Machine-learning estimates, not calculations

| Crystal | Method | Work of separation [J/m²] |
|---|---|---|
| orthorhombic Sc2Te3(001) on a cubic SrZrO3(110) substrate | ML-predicted r2SCAN+rVV10 | 1.42 |